formula & symmetry & case & method & remark & result \\
\hline
Cs$_8$ZnIn$_{10}$ & P4/nnc, no. 126 & - & ML-DFT-HSE06 & - & high-frequency dielectric constant ε$_∞$ 9.8 \\
Mg$_5$ZnIn & P4/mmm, no. 123 & - & ML-DFT-r2SCAN & - & shear modulus of elasticity 21.9 GPa \\
SrVN2 & Cmce & - & ML-DFT-HSE06 & - & estimated band gap E$_g$ 1.08 eV \\
Ti$_5$Sn$_2$(001) slab & C2/c, no. 15 & - & ML-DFT-r2SCAN & - & work function 4.11 eV \\
C2/c ZrMo2O8(20-1) on P63/mmc WSe2(0001) & - & - & ML-r2SCAN+rVV10 with HSE06 band edges & - & valence-band offset (ZrMo$_2$O$_8$ minus WSe$_2$) -3.79 eV \\
MoNb$_2$O$_4$ & Fd$\bar{3}$m, no. 227 & single Mo ↔ Nb site swap, charge: 0 & ML-r2SCAN+U & - & formation energy of a close antisite pair 0.37 eV \\
InGaAs$_2$(001) covered by Nb$_3$Rh & - & - & ML-r2SCAN with HSE06 band edges & this method failed a lab check & Schottky barrier to the conduction band -0.05 eV \\
K$_2$NaScI$_3$Br$_3$ & I4/mcm, no. 140 & - & ML-DFT-HSE06 & - & estimated band gap E$_g$ 3.47 eV \\
LaAg$_2$Zn$_9$(01$\bar{1}$5) slab & R$\bar{3}$m, no. 166 & - & ML-DFT-r2SCAN & - & work function 3.92 eV \\
AlGaN$_2$(0001) covered by BaSi & - & - & ML-DFT-r2SCAN & - & interfacial energy per unit area (γ$_{int}$) 1.08 J m⁻² \\
Cr4O3F9 & P1 & - & ML-DFT-HSE06 & - & estimated band gap E$_g$ 1.56 eV \\
TlLaGeBr$_6$ & P2$_1$2$_1$2, no. 18 & - & ML-DFT-HSE06 & - & estimated band gap E$_g$ 3.98 eV \\